Surrogate-model predictions for real and hypothetical materials (not simulated directly).

[ML-r2SCAN] Ba2In2CuNiAs4 [P4mm, #99]: width of hyperbolic range = 0.075 eV
[ML-r2SCAN] Zr4ScGaSeN [Pmmm]: width of hyperbolic range = 0.000 eV
[ML-r2SCAN] La2PtAs [Amm2]: width of hyperbolic range = 0.002 eV
[ML-r2SCAN] La5Sn10Pd6Rh4 [P4/mmm]: width of hyperbolic range = 0.000 eV
[ML-r2SCAN] PdPtGa [C2/m]: width of hyperbolic range = 0.000 eV
[ML-r2SCAN] La2Ir3CuSn4 [P-4m2, #115]: width of hyperbolic range = 0.000 eV
[ML-r2SCAN] RuIr5Sc4 [P2/m, #10]: width of hyperbolic range = 0.000 eV
[ML-r2SCAN] Sc2PN [P63/mmc, #194]: width of hyperbolic range = 0.001 eV
[ML-r2SCAN] NbHfWMn2 [P21/m, #11]: width of hyperbolic range = 0.000 eV
[ML-r2SCAN] Au3Nb2Al [Cmmm, #65]: width of hyperbolic range = 0.000 eV
[ML-r2SCAN] LuGa2 [P63/mmc, #194]: width of hyperbolic range = 0.001 eV
[ML-r2SCAN] La12Ni3Ge4Pd17 [P3m1, #156]: width of hyperbolic range = 0.000 eV
[ML-r2SCAN] Sr2Ga3Sn [P6/mmm, #191]: width of hyperbolic range = 0.000 eV
[ML-r2SCAN] La4Zn17H14Ir4 [I4/mmm, #139]: width of hyperbolic range = 0.000 eV
[ML-r2SCAN] Ag14ZnBi [P4/mmm, #123]: width of hyperbolic range = 0.000 eV
[ML-r2SCAN] Zr4CuO2 [Cmcm]: width of hyperbolic range = 0.000 eV
[ML-r2SCAN] PtSb4 [P312, #149]: width of hyperbolic range = 0.000 eV
[ML-r2SCAN+rVV10] Ba2Ag4GeSb3 [P-4m2, #115]: width of hyperbolic range = 0.000 eV
[ML-r2SCAN] La8RuAl2 [C2/m, #12]: width of hyperbolic range = 0.000 eV
[ML-r2SCAN] ZrS [P63/mmc]: width of hyperbolic range = 0.000 eV
[ML-r2SCAN] Sr2CoGa3 [P63/mmc, #194]: width of hyperbolic range = 0.000 eV
[ML-r2SCAN] Tm2RhGe [P63/mmc]: width of hyperbolic range = 0.001 eV
[ML-r2SCAN] TiNbAlGaPd2 [C2/m, #12]: width of hyperbolic range = 0.000 eV
[ML-r2SCAN] GdHf2Be13P2Ru2 [I4/mmm, #139]: width of hyperbolic range = 0.000 eV